# Learned estimates of DFT results for real and hypothetical materials (not first-principles results)

With ML-DFT-r2SCAN, we obtain for EuRhMg4 (space group Cmcm) a shear modulus μ of 24.3 GPa.

Calculations on Li2LuNiO5 (space group C2/m) with ML-DFT-r2SCAN yield a shear modulus μ of 59 GPa.